These calculated values have been blurred a little, so none is exact

| Formula | Space group | System | Method | Remark | Result |
|---|---|---|---|---|---|
| monoclinic HfO2 | P21/c | Sr on Hf's site next to W on Hf's site | approximate HSE06 | the host may rearrange around Sr_Hf–W_Hf(+2) | transition level above valence band (+2/0) 1.26 eV |
| 4H-CSi | - | Si_C-V_C complex | approximate HSE06 | Si_C–v_C can rearrange into a lower defect | binding energy (positive if they attract) (Si_C(0) + v_C(-1) → Si_C–v_C(-1)) 1.35 eV |